Machine-learning estimates:

Calculations on Bi2O2Se(103) [I4/mmm] with an Ir(110) [Fm-3m] overlayer with ML-r2SCAN+rVV10 with HSE06 band edges (remark: this method failed a lab check) yield an electron barrier of -0.24 eV.

Calculations on SrS(100) [Fm-3m] with a HoTl(110) [Pm-3m] overlayer, coincidence cell 2 with ML-r2SCAN+rVV10 with HSE06 band edges (remark: this method failed a lab check; 4f levels left out) yield an electron barrier of 0.32 eV.

With ML-r2SCAN+rVV10 with HSE06 band edges, we obtain for Th3N4(0001) [R-3m] with a TaGe2(0001) [P6_222] overlayer (remark: this method failed a lab check) an electron barrier of 0.80 eV.

With ML-r2SCAN+rVV10 with HSE06 band edges, we obtain for NaCl(110) [Fm-3m] with a RuO2(100) [P4_2/mnm] overlayer (remark: this method failed a lab check) an electron barrier of 3.39 eV.

With ML-r2SCAN+rVV10 with HSE06 band edges, we obtain for Cu2CdGeSe4(001) [I-42m] with a WSi2(001) [I4/mmm] overlayer (remark: this method failed a lab check) an electron barrier of 0.03 eV.

Calculations on PbSe(110) [Fm-3m] with a W(110) [Im-3m] overlayer with ML-r2SCAN+rVV10 with HSE06 band edges (remark: this method failed a lab check) yield an electron barrier of -0.34 eV.

Calculations on ZnAl2Se4(100) [I-4] with a LaPd3(110) [Pm-3m] overlayer with ML-r2SCAN+rVV10 with HSE06 band edges (remark: this method failed a lab check) yield an electron barrier of 1.61 eV.

With ML-r2SCAN+rVV10 with HSE06 band edges, we obtain for BiOBr(001) [P4/nmm] with a Mo2GaC(0001) [P6_3/mmc] overlayer (remark: this method failed a lab check) an electron barrier of -0.51 eV.